About these data: all values are estimated by a machine-learned model of the named method and are neither calculated nor measured. Some random noise has been added.

At the ML-predicted r2SCAN level, the interface segregation energy for a single N interstitial in the interfacial region of Hf₅Ge₃ (Mn5Si3 type)/Si (100) (remark: an idealized interface) is about -1.95 eV.
For substitutional Zn in the interfacial region of LaGe (relaxed from COD 7222537)/Si (100) (remark: an idealized interface), the interface segregation energy (lowest-energy interface site minus semiconductor bulk site) expected from ML-predicted r2SCAN is -1.2 eV.
The table lists the ML-predicted r2SCAN dopant segregation energy (positive if the dopant prefers the semiconductor interior to every interface site) for one vanadium atom in an interstitial position at the boundary between SiGe (100) and a film of ZrGe₂ (remark: an idealized interface) as about -2.8 eV.
Here the interfacial dopant segregation energy for the Fe_i defect at the junction of Ti₅Ge₃ and SiGe (110) (remark: an idealized interface) is given by ML-predicted r2SCAN as -2.2 eV.
For interstitial Ni at the interface of Si (110) with an overlayer of Pt₂Sn₃ (remark: an idealized interface), the segregation energy at the ML-predicted r2SCAN level of theory is -1.0 eV.
The short answer is that the ML-predicted r2SCAN dopant segregation energy (best interface site relative to the semiconductor interior, negative if the interface is preferred) for the O_i defect in the interfacial region of TiRh₃/Si (100) (remark: an idealized interface) is about -0.30 eV.
The ML-predicted r2SCAN bulk-to-interface transfer energy (dopant energy at the best interface site minus that in the semiconductor) for C at an interstitial site at the Cd/Si (111) interface (remark: an idealized interface) is about -1.1 eV.
Question: For the Ru_i defect where a-SiO₁.₂₂N₀.₅₂ meets Si (100) (remark: an idealized interface; a learned potential made the glass), what is the energy of segregation (dopant at the optimal interface site minus dopant in the semiconductor) in ML-predicted r2SCAN? Answer: -0.3 eV.
Property: segregation energy (minimum dopant energy over interface sites minus its energy within the semiconductor); system: C on the Si sublattice at the TiCu₂Al/Si (111) interface (remark: an idealized interface); ML-predicted r2SCAN value: -0.9 eV.
System: an interface between HfSi₂ and Ge (100) containing a single B interstitial (remark: an idealized interface); functional: ML-predicted r2SCAN; interface segregation energy (lowest-energy interface site minus semiconductor bulk site): -4.2 eV.
